{"formula": "LaZr4Se8", "sg": "R-3m", "xc": "ML-DFT-r2SCAN", "unscreened plasma frequency [eV]": 3.1}
{"formula": "Co4Ta3Hf2", "sg": "P21/c, monoclinic", "xc": "ML-DFT-r2SCAN", "unscreened plasma frequency [eV]": 2.0}
{"formula": "Zn2BPd6Au30", "sg": "Fmmm", "xc": "ML-DFT-r2SCAN", "unscreened plasma frequency [eV]": 5.9}
{"formula": "W3B2", "sg": "P4/mbm", "xc": "ML-DFT-r2SCAN", "unscreened plasma frequency [eV]": 6.3}